Estimates for ideal, clean interfaces

film of Fm3̄m Cu(110) on P3̄1m Ta₂N(0001) by surrogate r²SCAN+rVV10 -> work of separation 4.43 J m⁻²
film of Fm3̄m Yb(111) on R3̄m GeSb₂Te₄(0001) by surrogate r²SCAN+rVV10 (remark: this method failed a lab check: work of separation) -> work of separation 1.39 J m⁻²
film of F4̄3m NdPdBi(100) on Fm3̄m NaBr(100) by surrogate r²SCAN+rVV10 -> work of separation 0.38 J m⁻²
C2/m TaTe2(20-1) on P42/mnm MgF2(100) by surrogate r²SCAN+rVV10 (remark: this method failed a lab check: work of separation) -> work of separation 0.21 J m⁻²
film of P3̄m1 Nd₂O₂S(0001) on P6₃mc CdS(101̄0) by surrogate r²SCAN+rVV10 -> work of separation 0.92 J m⁻²
film of P2₁/m TaSe₃(102̄) on Fm3̄m RbBr(100) by surrogate r²SCAN+rVV10 (remark: this method failed a lab check: work of separation) -> work of separation 0.21 J m⁻²
I4/mmm Gd2BiO2(001) on Pm-3m Pd3Sn(100) by surrogate r²SCAN+rVV10 -> work of separation 3.47 J m⁻²
Fm-3m LaBi(100) on Fd-3m Si(111) by surrogate r²SCAN+rVV10 (remark: this method failed a lab check: work of separation) -> work of separation 1.74 J m⁻²
film of Fm3̄m Au(111) on P6₃/mmc Co(101̄0) by surrogate r²SCAN+rVV10 -> work of separation 3.08 J m⁻²
film of P6₃/mmc Tb(0001) on P6₃/mmc ZrNi₃(101̄1) by surrogate r²SCAN+rVV10 -> work of separation 4.03 J m⁻²
film of Im3̄m Nb(110) on C2/c SnNb₂O₆(100) by surrogate r²SCAN+rVV10 (remark: this method failed a lab check: work of separation) -> work of separation 1.49 J m⁻²
film of R3̄ CrBr₃(0001) on Fm3̄m CdF₂(111) by surrogate r²SCAN+rVV10 -> work of separation 0.29 J m⁻²
Pm-3m ZrRu(111) on I4/mcm CoSn2(110) by surrogate r²SCAN+rVV10 -> work of separation 3.54 J m⁻²
film of Pmmn Ag₃Sn(001) on P6₃/mmc Al₅C₃N(0001) by surrogate r²SCAN+rVV10 (remark: this method failed a lab check: work of separation) -> work of separation 0.83 J m⁻²
film of P6₃/mmc Co(101̄1) on I4/mmm Sr₄As₂O(001) by surrogate r²SCAN+rVV10 (remark: this method failed a lab check: work of separation) -> work of separation 1.31 J m⁻²
NiGe(210) (MnP type)/AgMg(110) interface by surrogate r²SCAN+rVV10 (remark: this method has passed no lab check, and failed one on pairs that react) -> work of separation 2.09 J m⁻²
film of Pm3̄m KMgH₃(110) on F4̄3m GaAs(110) by surrogate r²SCAN+rVV10 -> work of separation 1.13 J m⁻²
film of P2₁/c HfO₂(111̄) on P2₁/m TiS₃(001) by surrogate r²SCAN+rVV10 -> work of separation 0.33 J m⁻²
Pt(111) on MoB2(10−14) (rhombohedral MoB2 structure) by surrogate r²SCAN+rVV10 (remark: this method has passed no lab check, and failed one on pairs that react) -> work of separation 4.01 J m⁻²
film of R3̄m RbLuO₂(0001) on I4₁/amd YPO₄(110) by surrogate r²SCAN+rVV10 -> work of separation 0.26 J m⁻²
P63/mmc Ti(10-11) on Fd-3m LaNi2(111) by surrogate r²SCAN+rVV10 -> work of separation 2.95 J m⁻²
film of Pnnm Zr₂Se(010) on P6₃/mmc Mg(0001) by surrogate r²SCAN+rVV10 -> work of separation 1.61 J m⁻²
Fddd Ag2SO4(111) on C2/m Y2Si2O7(110) by surrogate r²SCAN+rVV10 -> work of separation 1.06 J m⁻²
film of Immm V₃B₄(001) on P6̄m2 MoC(101̄0) by surrogate r²SCAN+rVV10 -> work of separation 7.07 J m⁻²
film of Pm3̄m PbTiO₃(110) on R3̄m Sr₂NBr(101̄4) by surrogate r²SCAN+rVV10 -> work of separation 1.14 J m⁻²
La₂O₃(0001) (A-type sesquioxide type)/Sr(001) interface by surrogate r²SCAN+rVV10 (remark: this method failed a lab check: a work of adhesion's change between two substrates) -> work of separation 0.72 J m⁻²
film of Pnma HfSi(001) on P4₂/mnm TaO₂(100) by surrogate r²SCAN+rVV10 -> work of separation 1.68 J m⁻²
I4/m Ti5Se4(110) on Fm-3m K2S(111) by surrogate r²SCAN+rVV10 (remark: this method failed a lab check: work of separation) -> work of separation 0.39 J m⁻²
film of I4/mcm Zr₂Si(001) on I4̄2d ZnGeAs₂(110) by surrogate r²SCAN+rVV10 (remark: this method failed a lab check: work of separation) -> work of separation 2.96 J m⁻²
NbC(001) (rock salt type)/Ag(001) interface by surrogate r²SCAN+rVV10 (remark: this method has passed no lab check, and failed one on pairs that react) -> work of separation 1.66 J m⁻²
film of Pnnm Ti₂Se(010) on Fm3̄m Au(111) by surrogate r²SCAN+rVV10 -> work of separation 2.61 J m⁻²